Estimates from a network trained on simulations for materials that may not exist.

When Ga$_2$Pt$_8$Sb (P4/mmm) is calculated with ML-r2SCAN, the interband ε$_2$ at 0.5 eV is 25.5.